CaCuP (P63/mmc), Mg on Cu's site, in the growth that favours it most / ML-r2SCAN with HSE06 band edges (remark: further charges may be stable) / formation energy for EF in the middle of the band gap 1.5 eV
Ge1 Pd1 S3 (C2/m, monoclinic), interstitial H atom, at the chemical potential limit most favorable to the defect / ML-r2SCAN+rVV10 with HSE06 band edges (remark: further charges may be stable) / formation energy for EF in the middle of the band gap 1.1 eV
Al2 Ge3 La2 O18 Sr6 (Cmm2, orthorhombic), interstitial H atom / an ML model of the study of a defect (r2SCAN, against HSE06's band edges) (remark: further charges may be stable) / energy of formation of the defect with the Fermi energy at the gap centre, in the growth limit that favours it 0.7 eV
Ca2 O8 Se3 (P-1, triclinic), Nd atom occupying a Ca lattice site, at the chemical potential limit most favorable to the defect / ML-r2SCAN with HSE06 band edges (remark: further charges may be stable) / formation energy for EF in the middle of the band gap 0.6 eV
La10 Se19 (P4_2/n, tetragonal), Cl atom occupying a Se lattice site, at the chemical potential limit most favorable to the defect / ML-r2SCAN+rVV10 with HSE06 band edges (remark: further charges may be stable) / formation energy for EF in the middle of the band gap 0.2 eV
In1 Sb1 Se1 (Pm, monoclinic), interstitial H atom, at the chemical potential limit most favorable to the defect / ML-r2SCAN+rVV10 with HSE06 band edges (remark: further charges may be stable) / formation energy for EF in the middle of the band gap 1.6 eV
Ge1 O4 Ti1 (Cmmm, orthorhombic), N atom occupying an O lattice site, at the chemical potential limit most favorable to the defect / ML-r2SCAN with HSE06 band edges (remark: further charges may be stable) / formation energy for EF in the middle of the band gap 2.8 eV
Ga2 S9 (Aea2, orthorhombic), Ti atom occupying a S lattice site, at the chemical potential limit most favorable to the defect / ML-r2SCAN+rVV10 with HSE06 band edges (remark: further charges may be stable) / formation energy for EF in the middle of the band gap 3.4 eV
RbDyO2 (R-3m), Ca on Dy's site, in the growth that favours it most / ML-r2SCAN with HSE06 band edges (remark: further charges may be stable) / formation energy for EF in the middle of the band gap -0.5 eV
F1 N1 Si1 (Pca2_1, orthorhombic), interstitial Na atom / an ML model of the study of a defect (r2SCAN+rVV10, against HSE06's band edges, with one trapped carrier's self-interaction removed) (remark: further charges may be stable) / energy of formation of the defect with the Fermi energy at the gap centre, in the growth limit that favours it 1.2 eV
Gd1 Li3 Sb2 (P-3m1, trigonal), Te atom occupying a Sb lattice site, at the chemical potential limit most favorable to the defect / ML-r2SCAN+rVV10 with HSE06 band edges (remark: further charges may be stable) / formation energy for EF in the middle of the band gap 0.2 eV
gallium(III) arsenide (F-43m, cubic), S atom occupying an As lattice site, at the chemical potential limit most favorable to the defect / ML-r2SCAN with HSE06 band edges (remark: further charges may be stable) / formation energy for EF in the middle of the band gap 0.6 eV
GeSb4O7 (P21/m), Ge on Sb's site, in the growth that favours it most / ML-r2SCAN+rVV10 with HSE06 band edges (remark: further charges may be stable) / formation energy for EF in the middle of the band gap 0.9 eV
Bi4 P2 Se3 (P-3m1, trigonal), Zn atom occupying a Bi lattice site / an ML model of the study of a defect (r2SCAN+rVV10, against HSE06's band edges) (remark: further charges may be stable) / energy of formation of the defect with the Fermi energy at the gap centre, in the growth limit that favours it 1.1 eV
yttrium mononitride (Fm-3m, cubic), interstitial H atom, at the chemical potential limit most favorable to the defect / ML-r2SCAN with HSE06 band edges (remark: further charges may be stable) / formation energy for EF in the middle of the band gap 0.5 eV
Mo1 Se4 W1 (Cmm2, orthorhombic), Nb atom occupying a W lattice site, at the chemical potential limit most favorable to the defect / ML-r2SCAN+rVV10 with HSE06 band edges (remark: further charges may be stable) / formation energy for EF in the middle of the band gap -0.4 eV